Source of all values: a machine-learned model estimating the named method's output, not calculations or measurements. Some random noise has been added.

For the binding energy for neutral defects (> 0 is attractive) of Cr on W's site next to interstitial H in 2H-WSe2 (P63/mmc), ML-estimated HSE06 yields 1.0 eV.
With ML-estimated HSE06, the sequential binding energy (energy with which the preformed neutral cluster holds one further neutral interstitial) for the defect in silicon-I made by adding the Li interstitial to a vacant site bordered by four Zn in substitutional positions is 0.91 eV.
ML-estimated HSE06 binding energy (positive if they attract) (between neutral defects) for a Sb-on-Si substitution complexed with a vanadium-on-Si substitution in zinc blende Si0.5Ge0.5 (F-43m, No. 216, an ordered alloy): 0.6 eV.
In this work, the interface segregation energy for a single Sb atom replacing Si at the Si (110) face beneath a layer of ZrGa (relaxed from COD 1522708) (remark: an idealized interface) at the ML-estimated r2SCAN level is -0.6 eV.
The pair binding energy (energy cost of separating the pair) for neutral pair from neutral constituents for the F-Al pair (Fᵢ–Al_Ge) in zinc-blende Si₀.₅Ge₀.₅ (ordered alloy), according to ML-estimated HSE06, is about 1.47 eV.
Property: pairing energy (neutral defects, energy cost of separating the pair); system: a complex of a lithium interstitial and a vanadium interstitial in zinc-blende Si0.5Ge0.5 (F-43m, an ordered alloy); ML-estimated HSE06 value: 1.0 eV.
The relaxed separation energy per unit area for Au (111) on Ni2Si (210) with 9.7 atoms of Zr per square nanometre trapped beneath the film (remark: not checked against measurements), according to ML-estimated r2SCAN, is 3.65 J/m^2.
With ML-estimated r2SCAN, the dopant segregation energy for a single B interstitial at the BeAu/Si (111) interface (remark: an idealized interface) is -2.50 eV.
